Estimates for ideal, clean interfaces

{"compound": "LaZn(110) on a rhombohedral LaAlO₃(101̄1) substrate", "method": "ML-predicted r2SCAN+rVV10", "remark": "this method failed a lab check: work of separation", "interfacial work of separation [J/m²]": 1.72}
{"compound": "TiSb₂(110) on a CuAu(001) substrate", "method": "ML-predicted r2SCAN+rVV10", "interfacial work of separation [J/m²]": 2.62}
{"compound": "Cmce Ba2PdF6(100) on Fm-3m NaCl(100)", "method": "ML-predicted r2SCAN+rVV10", "interfacial work of separation [J/m²]": 0.44}
{"compound": "P6/mmm LaCu2(0001) on Fm-3m K2Te(111)", "method": "ML-predicted r2SCAN+rVV10", "remark": "this method failed a lab check: work of separation", "interfacial work of separation [J/m²]": 0.48}
{"compound": "Li(110) on top of BaO-terminated cubic perovskite-structured BaTiO₃(001)", "method": "ML-predicted r2SCAN+rVV10", "remark": "this method failed a lab check: a work of adhesion's change between two substrates", "interfacial work of separation [J/m²]": 0.52}
{"compound": "V₆Si₅(010) on a WC(101̄0) substrate", "method": "ML-predicted r2SCAN+rVV10", "interfacial work of separation [J/m²]": 4.38}
{"compound": "I4/mmm Pa(101) on P6322 Ni3N(11-21)", "method": "ML-predicted r2SCAN+rVV10", "interfacial work of separation [J/m²]": 6.51}
{"compound": "Ti₂AlN(0001) on a tetragonal GeO₂(101) substrate", "method": "ML-predicted r2SCAN+rVV10", "remark": "this method failed a lab check: work of separation", "interfacial work of separation [J/m²]": 5.6}